Estimates, from a fitted model

Columns: ML-estimated highest phonon frequency [cm⁻¹]; ML-estimated thermal conductivity [W/(m K)]; ML-estimated Debye temperature θ_D [K]
RbMnCrF<sub>6</sub> = 579, 1.84, 340
Sr<sub>6</sub>Br<sub>4</sub>O<sub>2</sub> = 277, 3.72, 210
K<sub>2</sub>NaYF<sub>6</sub> = 499, 1.97, 350
Al<sub>3</sub>AgClF<sub>15</sub> = 819, 1.85, 310
K₆Na₂MnH₂₄Mo₆O₃₆ = 2372, 1.40, 310
AgSe2Br = 225, 0.50, 140
Bi<sub>2</sub>SiO<sub>4</sub>(CO<sub>3</sub>) = 1464, 1.35, 330
RbAlH<sub>2</sub>CO<sub>5</sub> = 3039, 1.54, 410
LiZnC<sub>2</sub> = 1386, 9.5, 530
Ba2As2S7 = 453, 1.09, 210
AgS<sub>2</sub>Cl = 449, 0.66, 170
K<sub>2</sub>BaSiO<sub>4</sub> = 918, 1.36, 320
Li2BaF4 = 455, 2.36, 380
EuTiTe<sub>3</sub> = 232, 0.71, 170
Na<sub>2</sub>CuW<sub>2</sub>O<sub>8</sub> = 953, 2.49, 330
Ce<sub>0.9</sub>Tb<sub>0.1</sub>Ni<sub>1.712</sub>As<sub>2</sub> = 265, 6.4, 300
Ba<sub>3</sub>Nb<sub>2</sub>MgS<sub>9</sub> (space group No. 164) = 446, 0.74, 290
Ti2AlC0.44N0.418Au0.022 = 652, 27.8, 700
Fe<sub>0.4</sub>Hg<sub>0.6</sub>S = 362, 1.11, 180
ZrSb<sub>5</sub> = 202, 8.9, 210
Te<sub>16</sub>Mn<sub>4</sub>Pd<sub>3</sub> = 197, 4.62, 190
DyP12 = 535, 3.47, 360
SiPdSe3 = 529, 4.62, 180
Rb<sub>0.12</sub>Cs<sub>1.88</sub>VAgS<sub>4</sub> = 489, 0.68, 160